Source of all values: a machine-learned model estimating the named method's output, not calculations or measurements. Some random noise has been added.

Using ML-predicted hybrid DFT (HSE06), we find that the pair binding energy (energy cost of separating the pair) for neutral pair from neutral constituents for the (Au(i)–Zr(Cd)) defect complex in zinc-blende CdTe is 1.3 eV.
The pair binding energy for neutral defects (positive means attraction) obtained with ML-predicted hybrid DFT (HSE06) for antimony incorporated on the oxygen sublattice paired with interstitial oxygen in bromellite (beryllia) is 3.8 eV.
The neutral complex binding energy for cadmium on the W sublattice with a single zinc atom replacing W as its nearest neighbour in ML WSe2, according to ML-predicted hybrid DFT (HSE06), is 1.2 eV.
The ML-predicted hybrid DFT (HSE06) result for the E$_b$ for neutral pair from neutral constituents (> 0 is attractive) of substitutional Ag on the Hf site next to a C interstitial defect in ordered Hf$_{0.5}$Zr$_{0.5}$O$_2$ (Pc, ordered alloy structure) is 3.7 eV.
